Properties predicted by machine learning for possibly hypothetical materials (not first-principles results)

Mn$_5$Pb$_3$Se (space group No. 193) by ML-r²SCAN → interband imaginary permittivity ε″ at 3 eV 13.9
Ca$_2$ZnC (space group No. 166) by ML-r²SCAN → interband imaginary permittivity ε″ at 3 eV 3.95
Li$_6$CaYGa$_4$ (space group No. 44) by ML-r²SCAN → interband imaginary permittivity ε″ at 3 eV 10.0
TiSrNiGe (space group No. 160) by ML-r²SCAN+rVV10 → interband imaginary permittivity ε″ at 3 eV 10.9